Neural-network predictions for known or invented materials

We ran ML-r²SCAN+rVV10 on C$_{12}$H$_{10}$V$_{2}$NiO$_{4}$ (C2/c, no. 15) and found that its effective mass of electrons is 9.3 mₑ. We ran ML-r2SCAN on Al2 Ga6 La1 (P6/mmm, no. 191) and found that its predicted VBM–CBM gap is 0.00 eV.